crystal  method  remark  electron barrier from the first layer into the second [eV]
GaN/Al0.4375Ga0.5625As on Si0.375Ge0.625(001)  ML-HSE06 + SOC  this method failed a lab check  0.33
GaAs<sub>0.4375</sub>P<sub>0.5625</sub>/GaP heterostructure, strained to Si<sub>0.59375</sub>Ge<sub>0.40625</sub> (001)  ML-HSE06 + SOC  this method failed a lab check  -0.20
In<sub>0.5</sub>Al<sub>0.125</sub>Ga<sub>0.375</sub>As/In<sub>0.1875</sub>Al<sub>0.8125</sub>As heterostructure, strained to InP (001)  ML-HSE06 + SOC  this method failed a lab check  0.64
Ge<sub>0.96875</sub>Sn<sub>0.03125</sub>/Al<sub>0.125</sub>Ga<sub>0.875</sub>P heterostructure, strained to MgSe (110)  ML-HSE06 + SOC  this method failed a lab check  0.28
In<sub>0.375</sub>Al<sub>0.625</sub>P/In<sub>0.375</sub>Ga<sub>0.625</sub>As<sub>0.875</sub>Sb<sub>0.125</sub> heterostructure, strained to GaAs (001)  ML-HSE06 + SOC  this method failed a lab check  -0.36
In<sub>0.375</sub>Al<sub>0.625</sub>Sb/GaSb heterostructure, strained to In<sub>0.3125</sub>Ga<sub>0.6875</sub>Sb (001)  ML-HSE06 + SOC  this method failed a lab check  -0.64
In<sub>0.125</sub>Al<sub>0.875</sub>As<sub>0.25</sub>P<sub>0.75</sub>/In<sub>0.375</sub>Al<sub>0.0625</sub>Ga<sub>0.5625</sub>As<sub>0.125</sub>P<sub>0.875</sub> heterostructure, strained to GaP (001)  ML-HSE06 + SOC  this method failed a lab check  0.38
Ge/ZnS<sub>0.1875</sub>Se<sub>0.8125</sub> heterostructure, strained to GaAs<sub>0.5</sub>P<sub>0.5</sub> (110)  ML-HSE06 + SOC  this method failed a lab check  0.17
In<sub>0.1875</sub>Al<sub>0.8125</sub>Sb/Al<sub>0.0625</sub>Ga<sub>0.9375</sub>As<sub>0.125</sub>Sb<sub>0.875</sub> heterostructure, strained to InAs<sub>0.375</sub>Sb<sub>0.625</sub> (110)  ML-HSE06 + SOC  this method failed a lab check  -1.02
Al0.875Ga0.125As0.3125Sb0.6875/Al0.5Ga0.5As0.3125Sb0.6875 on InP(110)  ML-HSE06 + SOC  this method failed a lab check  0.10
In<sub>0.125</sub>Al<sub>0.75</sub>Ga<sub>0.125</sub>N/GaN heterostructure, strained to GaN (10−10)  ML-HSE06 + SOC  this method failed a lab check  -0.38
Al<sub>0.8125</sub>Ga<sub>0.1875</sub>Sb/GaSb heterostructure, strained to InAs (001)  ML-HSE06 + SOC  this method failed a lab check  -0.37